Estimates, from a fitted model

Columns: ML-estimated band gap [electron-volts]; ML-estimated melting point [K]
Rb2Mo2Se4O15 | 3.28, 834
BBaHfN$_3$ | 2.83, 1935
BiOCl$_{0.08}$Br$_{0.92}$ | 2.75, 878
AgGdO$_3$Pd (C2/m, monoclinic) | 1.56, 1646
Ba$_{1.6758}$Nd$_{0.0882}$H$_{2.529}$Cl | 2.98, 1140
Pb$_{0.8}$Sr$_{0.2}$Se | 0.69, 1356
Ba2MgSi1.94Ge0.06O7 | 6.61, 1854
Cd$_3$In$_7$P$_8$Sb | 1.03, 1152
K2VHO3 | 1.97, 1083
Ba$_{0.92}$Sr$_{0.08}$H$_4$O$_3$ | 5.83, 786
AgBiNb$_2$Te$_6$ | 0.20, 1173
NdRh0.92Co0.08O3 | 1.41, 1956
Ge$_3$Rb$_2$S$_8$Zn | 3.23, 956
Cs2Sn0.9In0.1I5.95 | 1.21, 712
Sr0.8TiNi0.2O3 | 2.81, 1989
As$_2$FeLa$_6$O$_{28}$Ta$_6$ | 2.85, 1767
BaGeRb$_2$S$_4$ | 3.70, 1275
Si0.05C0.95 | 4.38, 2147
SrTaNS2 (Pnma) | 1.41, 1738
Ga$_{0.9}$Al$_{0.1}$AgO$_2$ | 2.62, 1557
Co$_{0.05}$Cu$_{0.95}$O | 1.40, 1314
AlAs$_{0.78}$Sb$_{0.22}$ | 1.76, 1681
RbSi$_{0.1}$Ge$_{0.9}$BiO$_4$ | 3.47, 1137
KNb3(RuO6)2 | 1.64, 1497
C$_{0.85}$Se$_{0.15}$ | 2.46, 1023
Co3Ag7ICl12 | 2.89, 673
Al$_{0.12}$Ga$_{0.361}$Pd$_{0.019}$In$_{0.5}$P | 1.95, 1308
antimonyl iodide | 2.27, 747
CaLi$_2$S$_4$Sn | 2.99, 1264
S$_2$TeZn$_3$ | 2.75, 1637
Ba3AgOs2O9 | 0.75, 1565
AlAsCdS | 2.23, 1578